# Properties predicted by machine learning for materials that may not exist

1. W(Ga) alloy at 750 K: ML-r²SCAN ΔG_seg at grain boundaries -1.0 eV
2. barium zirconate/Sr0.5Ba0.5ZrO3 heterojunction on a (001) Sr0.5Pb0.5HfO3 substrate: an ML model of a dielectric-dependent hybrid with spin–orbit coupling (remark: this method failed a lab check) VBM of BaZrO3 relative to Ba0.5Sr0.5ZrO3 0.1 eV